This document contains no calculations or measurements, only machine-learned estimates of what each named method would give. Some random noise has been added.

Note that the ML-predicted r2SCAN interface segregation energy (referenced to the dopant inside the semiconductor, negative if the best interface site attracts it) for F at an interstitial site where Sr5Ge3 meets Si(110) (remark: an idealized interface) is -4.1 eV.
In ML-predicted r2SCAN, the bulk-to-interface transfer energy (dopant energy at the best interface site minus that in the semiconductor) associated with an extra Hf atom between lattice sites at the interface that Ge(111) forms with Er5Si3 (Mn5Si3 type) (remark: an idealized interface) is -2.6 eV.
ML-predicted r2SCAN puts the interfacial segregation energy (energy at the preferred interface site, taking the semiconductor interior as zero) for Te at a site normally held by Si in the interfacial region of TiAl3/Si(111) (remark: an idealized interface) at -1.85 eV.
Q: What is the ML-predicted r2SCAN interfacial dopant segregation energy for the Sn_Si substitutional defect at the Si(001) face beneath a layer of amorphous Sn0.6Zn0.4O1.6 (remark: an idealized interface; a learned potential made the glass)? A: -0.3 eV.
[ML-predicted r2SCAN] The segregation energy (dopant energy at the best interface site minus that inside the semiconductor) for the Co interstitial at the interface that Ge(110) forms with YSi (remark: an idealized interface) is -2.18 eV.
Within ML-predicted r2SCAN, the segregation energy (dopant energy at the best interface site minus that inside the semiconductor) for one B atom in an interstitial position at the ZrMo2/SiGe(110) interface (remark: an idealized interface) comes to -3.87 eV.
According to ML-predicted r2SCAN, the segregation energy (energy change on moving the dopant from inside the semiconductor to its most stable interface site) for a single Pd interstitial at the interface between Mo3Ga (relaxed from COD 4003990) and Si(111) (remark: an idealized interface) equals -1.9 eV.
Method: ML-predicted r2SCAN; property: solute segregation energy (energy with the dopant at its preferred interface site less that with it in the semiconductor); structure: the NbAu2/Si(111) interface with the P_Si substitutional defect (remark: an idealized interface); value: about -0.6 eV.
Within ML-predicted r2SCAN, the segregation energy (minimum dopant energy over interface sites minus its energy within the semiconductor) for Fe at an interstitial site at the interface of Si(111) with an overlayer of TiAl2 (relaxed from COD 1528043) (remark: an idealized interface) comes to -2.4 eV.
[ML-predicted r2SCAN] The best-site segregation energy for Ru2Si on Ge(111) with the Al interstitial at the interface (remark: an idealized interface) is -2.6 eV.
We consider the S_i defect at the junction of W5Si3 and Si(111) (remark: an idealized interface), for which the ML-predicted r2SCAN segregation energy (best interface site versus semiconductor bulk, negative values favour pile-up) is about -1.7 eV.
In ML-predicted r2SCAN, the interfacial segregation energy associated with an interface between ZrGe and Si(111) containing one Bi atom in place of a host Si atom (remark: an idealized interface) is -1.1 eV.
[ML-predicted r2SCAN] The segregation energy per atom (most stable interface position minus a position inside the semiconductor) for Ti2In5 (relaxed from COD 7222709) on Si(111) with interstitial H at the interface (remark: an idealized interface) is -1.5 eV.
Note on the NbN/Ge(001) heterointerface hosting Bi at a site normally held by Ge (remark: an idealized interface): segregation energy per dopant atom with ML-predicted r2SCAN is -1.7 eV.
